Estimates for ideal, clean interfaces

When Cu2MgSiSe4(010) (Pmn21) on top of FeSi2(110) (Cmce) is calculated with ML-predicted r2SCAN+rVV10, the work of separation is 1.1 J/m².

When Fe2O3(10-11) (R-3c) on top of CaO(100) (Fm-3m) is calculated with ML-predicted r2SCAN+rVV10, the work of separation is 1.31 J/m².

We ran ML-predicted r2SCAN+rVV10 on TiN(100) (Fm-3m) on top of AcOCl(001) (P4/nmm) (remark: this method failed a lab check: work of separation) and found that its work of separation is 0.46 J/m².

When I41/a SrWO4(101) on P63mc ZnO(10-10) is calculated with ML-predicted r2SCAN+rVV10, the work of separation is 0.91 J/m².

When NbSi2(0001) (P6222) on top of C(0001) (P63/mmc) is calculated with ML-predicted r2SCAN+rVV10, the work of separation is 0.39 J/m².

We ran ML-predicted r2SCAN+rVV10 on Al(110) (Fm-3m) on top of NbIr(110) (P4/mmm) and found that its work of separation is 3.92 J/m².

When Pm-3m TiRu(110) on R-3m MoB2(01-12) is calculated with ML-predicted r2SCAN+rVV10, the work of separation is 4.07 J/m².

We ran ML-predicted r2SCAN+rVV10 on FeRh(110) (Pm-3m) on top of BaCu2S2(001) (Pnma) (remark: this method failed a lab check: work of separation) and found that its work of separation is 2.54 J/m².

We ran ML-predicted r2SCAN+rVV10 on V6Si5(010) (Ibam) on top of Al(100) (Fm-3m) and found that its work of separation is 3.03 J/m².

We ran ML-predicted r2SCAN+rVV10 on BP(111)B (F-43m) on top of CaMg2N2(0001) (P-3m1) and found that its work of separation is 2.68 J/m².

When Y2Ti2O7(100) (Fd-3m) on top of RbI(100) (Fm-3m) is calculated with ML-predicted r2SCAN+rVV10, the work of separation is 0.6 J/m².

When Os(0001) (P63/mmc) on top of Ti3AlC(110) (Pm-3m) is calculated with ML-predicted r2SCAN+rVV10, the work of separation is 5.1 J/m².